A fitted model's guesses for known or invented materials

With ML-r2SCAN+rVV10, we obtain for CrSn3Te5 in P3m1, #156 a μ0M of 0.13 T.